Formula, Space group, Case, Functional, Remark, Result
CsH (caesium hydride), P6₃/mmc, -, ML-hybrid DFT (HSE06), -, predicted energy band gap 3.4 eV
Ac₂AuIn, Fm-3m, (110) face, an ML model of the study of adsorption in HSE06+D4 (starting from r2SCAN's structures), -, energy of adsorption of CO from the D4-corrected HSE06 hybrid functional -1.2 eV
ScInO₃, P3m1, "(01-12) face, from the bulk band edges", ML-DFT (r2SCAN), -, VBM depth below vacuum 6.1 eV
BaMg₄Mn₆O₁₅, Im-3m, -, ML-r2SCAN+U, -, bulk modulus 156 GPa
Hf₂IrSb, Amm2, -, ML-DFT (r2SCAN), -, predicted energy band gap 0.0 eV
PbNb₂S₄, Pmc2₁, -, ML-DFT (r2SCAN), -, enthalpy of formation -1.1 eV/atom
SrGa₄Hg₂B₂O₁₁, P-1, -, ML-G0W0 with spin-orbit coupling, -, predicted energy band gap 4.8 eV
HfTiMn₄, R3m, (11-20) face, ML-DFT (r2SCAN), -, H adsorption energy (r2SCAN) -1.0 eV
Al2Ni3Si5, Cmc21, -, ML-DFT (r2SCAN), -, intraband plasma frequency 3.7 eV
(HfO₂)₀.₈₄₄(Y₂O₃)₀.₀₉₈(Li₂O)₀.₀₅₈ glass, -, -, ML-r2SCAN+rVV10, a learned potential made the glass, formation energy per atom -3.7 eV/atom
Ca2CdTe3, Imm2, temperature: 300, ML-DFT (r2SCAN), -, "average LTC at room temperature excluding isotope scattering, from r2SCAN Boltzmann transport calculations 1.7 W/(m·K)"
PbHfO3/Ca0.5Pb0.5HfO3 on PrScO3(001), -, -, an ML model of a dielectric-dependent hybrid+SOC, this method failed a lab check, conduction band discontinuity ΔEc (positive if higher in Ca₀.₅Pb₀.₅HfO₃) 1.3 eV